Surrogate-model predictions

Crystal & Functional & Work of separation [J/m²] \\
\hline
P21/c MoO2(100) on Fm-3m VN(100) & ML-predicted r2SCAN+rVV10 & 1.83 \\
Co$_{2}$Si(100) [Pnma] on a CuAu(101) [P4/mmm] substrate & ML-predicted r2SCAN+rVV10 & 3.1 \\
ScNbO$_{4}$(110) [P2/c] on a BaF$_{2}$(110) [Fm-3m] substrate & ML-predicted r2SCAN+rVV10 & 0.82 \\
Pnma NiSi(001) on Fm-3m ThP(100) & ML-predicted r2SCAN+rVV10 & 2.09 \\